# Approximate values from a learned model for materials that may not exist

At the ML-r2SCAN meta-GGA level, rhombohedral LuGa4Si6Bi3O24 (space group No. 146) shows an estimated bandgap energy of 4.4 eV.
According to ML-r2SCAN+rVV10 with HSE06 band edges, TbAs(100) deposited on ThSiO4(110), coincidence cell 2 (remark: this method failed a lab check; 4f levels left out) has an electron injection barrier of 2.0 eV.
At the ML model of a dielectric-dependent hybrid + SOC level, the β-Al0.75In0.25GaO3/β-Al0.5In0.25Ga1.25O3 interface on a (−201) β-AlIn0.25Ga0.75O3 substrate (remark: this method failed a lab check) shows a valence band step from β-Al0.5In0.25Ga1.25O3 to β-Al0.75In0.25GaO3 of -0.1 eV.
At the ML-r2SCAN+rVV10 with HSE06 band edges level, N_Mn in cubic MnCr2Te4 (space group No. 227) (remark: further charges may be stable) shows a (−1/0) defect level above the top of the valence band of 0.3 eV.